BaNbTeO6 (P-31c) by ML-DFT-HSE06 => predicted bandgap 0.09 eV
Tl3Mn2SnF9 (P-3m1) by ML-DFT-HSE06 => predicted bandgap 3.57 eV
Rb4NaAg3F2 (rubidium sodium silver fluoride) (P1) by ML-DFT-HSE06 => predicted bandgap 0.18 eV
SrCoRhO6 (P1) by ML-DFT-HSE06 => predicted bandgap 1.42 eV
MgSi2 (P43212) by ML-evGW0 => predicted bandgap 1.34 eV
TaCoNiB2 (tantalum cobalt nickel boride) (I-4m2) by ML-DFT-HSE06 => predicted bandgap 0.00 eV
CaMnF4 (calcium manganese fluoride) (I4/mcm) by ML-DFT-HSE06 => predicted bandgap 5.66 eV
BiRuO4 (bismuth ruthenium oxide) (Pnna) by ML-DFT-HSE06 => predicted bandgap 1.63 eV